crystal	space group	case	method	remark	result
Zr3GaSi5	C2	(201) surface	ML-DFT (PBEsol)	-	work function Φ 4.21 eV
Pt2Sn3–GaAs(100) interface	-	-	ML-r²SCAN with HSE06 band edges	this method failed a lab check	electron Schottky barrier 0.76 eV
InAl3N4	Cm	interstitial H	ML-r²SCAN with HSE06 band edges	further charges may be stable	charge-state transition level (0/+) referenced to the VBM 3.02 eV
AlGaN (Al fraction 0.3125)–MgZnO (Mg fraction 0.375) heterointerface (substrate: ZnO(0001))	-	-	ML-HSE06 + SOC	this method failed a lab check	conduction-band edge of Mg0.375Zn0.625O above that of Al0.3125Ga0.6875N -0.16 eV
Co3Ni2Sb3Ir2Rh14	Pmc21	-	ML-DFT (r2SCAN)	-	plasma frequency ωp 2.68 eV
Li2N2C	P63/mmc	interstitial N	ML-hybrid DFT (HSE06)	further charges may be stable	charge-state transition level (-/0) referenced to the VBM 2.93 eV
Ti0.36La0.34Zr0.3O1.83 glass	-	-	ML-r²SCAN+rVV10	a learned potential made the glass	density (d) 5.31 g/cm^3
Pnma BaCu2S2(001) on R-3c Ga2O3(10-11), fit 3	-	-	ML-r²SCAN+rVV10 with HSE06 band edges	-	valence-band edge of BaCu2S2 above that of Ga2O3 3.54 eV
GaAl3N4	Pm	Al-site Zr, under the most favorable growth conditions for the defect	ML-r²SCAN with HSE06 band edges	further charges may be stable	formation energy for EF in the middle of the band gap 1.74 eV
Si0.6Al0.4OxNy glass (N/(N+O) = 0.4)	-	-	ML-r²SCAN with HSE06's shift	a learned potential made the glass; this method failed a lab check	predicted Eg (Tauc) 5.29 eV
YSnTe2	R-3m	-	ML-DFT (r2SCAN)	-	G 16.2 GPa
P-4m2 InGaP2(100) [zincblende (110)] on Ia-3 Sc2O3(100)	-	-	ML-r²SCAN+rVV10 with HSE06 band edges	-	valence-band edge of InGaP2 above that of Sc2O3 2.78 eV
Al2Zn4CuAuSe8	Pmn21	-	ML-r²SCAN+rVV10	-	bulk modulus B0 69 GPa
GdHf6TaO16	P1	-	ML-DFT (r2SCAN)	without LO-TO splitting	ω_max(Γ) 801 cm⁻¹
CaAg4CuSn2	R-3m	-	ML-DFT (r2SCAN)	-	plasma frequency ωp 5.30 eV
Na3Y4CuSe2S6	Cm	-	ML-r²SCAN and r²SCAN+rVV10	-	ε(0) 13.6
(101)-oriented Th3Mg3In4C6N18 surface	P2/m	from the bulk band edges	ML-hybrid DFT (HSE06)	-	ionization energy 5.57 eV
Ga23Te77 glass	-	-	ML-r²SCAN+D3	a learned potential made the glass	predicted band gap excluding tail states 0.97 eV
(100)-oriented MgSb surface	Pbca	from the bulk band edges	ML-DFT (r2SCAN)	-	ionization energy 4.83 eV
C7H9Cl4Hg2NO	P-1	-	ML-r²SCAN+rVV10	-	E_f -0.34 eV atom⁻¹
P42/nmc ZrO2(100) on P6222 NbGe2(0001)	-	-	ML-r²SCAN+rVV10	this method failed a lab check	W_sep 1.63 J m⁻²
(101)-oriented LaYTl2Te4 surface	I4122	-	ML-r²SCAN+rVV10	-	surface energy 0.46 J m⁻²
La0.5Y0.5Al0.5In0.5O3–SrTiO3 heterointerface (substrate: KTaO3(001))	-	-	an ML model of a dielectric-dependent hybrid + SOC	this method failed a lab check	conduction-band edge of SrTiO3 above that of La0.5Y0.5Al0.5In0.5O3 -2.37 eV
La8CoAlPt2	P2/m	-	ML-DFT (r2SCAN)	-	plasma frequency ωp 2.11 eV
amorphous SiO2/HfO2 gate stack with 50% Ag–50% Zr oxide dipole layer	-	-	ML-DFT (r2SCAN)	a learned potential made the glass; this method failed a lab check; the HfO2 is largely crystalline	threshold voltage shift -0.677 V
TaGeBW3	P-6m2	-	ML-DFT (r2SCAN)	-	plasma frequency ωp 3.74 eV
(112)-oriented FeCoB surface	P4/mbm	-	ML-DFT (r2SCAN)	-	surface energy 2.80 J m⁻²
Ag2MgAuF7	Imma	-	ML-r²SCAN+U	-	hole eff. mass 12.3 mₑ
TiTeSe4 bilayer	-	-	ML-r²SCAN+rVV10	this method failed a lab check	work of separation W_sep 0.293 J m⁻²
CdMgSe (Cd fraction 0.8125)–InAlSb (In fraction 0.4375) heterointerface (substrate: ZnTe(001))	-	-	ML-HSE06 + SOC	this method failed a lab check	valence-band edge of Cd0.8125Mg0.1875Se above that of In0.4375Al0.5625Sb -1.59 eV
CaCuBi	P63/mmc	-	ML-r²SCAN+rVV10	-	bulk modulus B0 51.8 GPa
Al11C80H9 glass (density 2.803 g/cm³)	-	-	ML-r²SCAN+rVV10	a learned potential made the glass	tensile modulus 427 GPa